{"compound": "tetragonal LiNaPrNbO5", "space_group": "P4/nmm", "method": "ML-HSE06", "electronic permittivity": 3.41}